Estimates, from a fitted model

# ML-estimated electrical resistivity [μΩ cm]; ML-estimated heat of formation [eV/atom]; ML-estimated average atomic volume [Å³]; ML-estimated Young modulus [GPa]
CaCd2Cu4 12.3, -0.15, 17.0, 89
LaNi2.96Si10.04 53, -0.39, 15.2, 198
Na24Ge136 88, -0.03, 22, 72
HoAg1.44Si0.56 54, -0.52, 20, 124
FeAgGe 129, 0.06, 15.1, 108
I41md NbSi 45.1, -0.64, 15.4, 290
GdAl0.61Si1.39 67, -0.66, 19.9, 130
Zr5B6 29.6, -0.91, 12.6, 366
Hf3Al9Bi5Au 112, -0.27, 23, 90
Co2SbC 71, 0.07, 12.2, 176
Ir2Ga8Se 227, -0.41, 18.1, 125
C2/c K3Rh2 41.6, 0.19, 35, 17.1
Na6In2Pt 34.7, -0.20, 29, 21.3
RbSm(NiAs)4 57, -0.65, 18.5, 80
Ibam Sr2Ir3B5 90, -0.54, 14.5, 196
Zr2SiC 35.5, -0.94, 15.7, 257